# Learned estimates of DFT results for known or invented materials

NaLiReF6 in P-31c, #163 | ML-r²SCAN and HSE06 | band strength A of the most intense IR absorption 792 km/mol
CaV2O2F6 in P1, #1 | ML-r²SCAN+U and HSE06 | band strength A of the most intense IR absorption 1162 km/mol
lithium superoxide (LiO2) in Pbca, #61 | ML-r²SCAN and HSE06 | band strength A of the most intense IR absorption 228 km/mol
CaZrGe2O7 in C2, #5 | ML-r2SCAN | band strength A of the most intense IR absorption 1741 km/mol
C14H8Cd3N10S6 in P-1 | ML-r²SCAN+U+rVV10 and HSE06 | band strength A of the most intense IR absorption 3089 km/mol
potassium tin tribromide (KSnBr3) in C2/m, #12 | ML-r²SCAN+U+rVV10 and HSE06 | band strength A of the most intense IR absorption 185 km/mol
K2NHS2O7 in P2_1/c, #14 | ML-r2SCAN | band strength A of the most intense IR absorption 1573 km/mol
Ni5O6 in C2/m, #12 | ML-r²SCAN+U and HSE06 | band strength A of the most intense IR absorption 1217 km/mol
Ca4TeSe2S in Imma, #74 | ML-r²SCAN+rVV10 and r²SCAN | band strength A of the most intense IR absorption 582 km/mol
thallium aluminum molybdate (TlAlMo2O8) in Pnma, #62 | ML-r²SCAN+U and HSE06 | band strength A of the most intense IR absorption 2114 km/mol
Li6Si3Hg3Se5S9 in Cm, #8 | ML-r2SCAN | band strength A of the most intense IR absorption 1006 km/mol
yttrium ruthenate (Y2Ru2O7) in I4_1/a, #88 | ML-PBEsol+U | band strength A of the most intense IR absorption 3915 km/mol
Ba2BeSb2 in Ibam, #72 | ML-r²SCAN+rVV10 and r²SCAN | band strength A of the most intense IR absorption 590 km/mol
SiOCl in Pmmn | ML-r²SCAN+U+rVV10 and HSE06 | band strength A of the most intense IR absorption 963 km/mol
tungsten sulfoselenide (WSeS) in P2_1/c, #14 | ML-r²SCAN+rVV10 and r²SCAN | band strength A of the most intense IR absorption 25.6 km/mol
bismuth telluride chloride (BiTeCl) in P6_3mc, #186 | ML-r²SCAN+rVV10 and r²SCAN | band strength A of the most intense IR absorption 608 km/mol
zinc aluminum telluride (ZnAl2Te4) in P-42m, #111 | ML-r²SCAN+rVV10 and r²SCAN | band strength A of the most intense IR absorption 856 km/mol
PdSO3 in R-3 | ML-r²SCAN+rVV10 and r²SCAN | band strength A of the most intense IR absorption 1748 km/mol
silver diphosphide (AgP2) in P2_1/c, #14 | ML-r2SCAN | band strength A of the most intense IR absorption 31.4 km/mol
YNiW3O12 in P6_3/m, #176 | ML-r2SCAN | band strength A of the most intense IR absorption 5812 km/mol
MgZnSnO4 in Imma, #74 | ML-r2SCAN | band strength A of the most intense IR absorption 966 km/mol
Na3TlSi2Ag2O8 in Pmna, #53 | ML-r2SCAN | band strength A of the most intense IR absorption 1337 km/mol
Ba2SrBiO6 in P-1, #2 | ML-PBEsol+U | band strength A of the most intense IR absorption 956 km/mol
Lu4HfZr3O14 in Fd-3m, #227 | ML-r²SCAN+U and HSE06 | band strength A of the most intense IR absorption 8296 km/mol